compound, method, interface dipole [eV]
tetragonal NbGa3(101)/hexagonal MoSe2(0001), ML-r²SCAN+rVV10, 0.08
orthorhombic LaScO3(001)/cubic InP(100), ML-r²SCAN+rVV10, -1.07
Fm-3m Rb2Te(111) on Cmc21 BaZnF4(110), ML-r²SCAN+rVV10, -1.14
trigonal SrMg2Sb2(0001)/orthorhombic BaCu2S2(100), ML-r²SCAN+rVV10, -0.69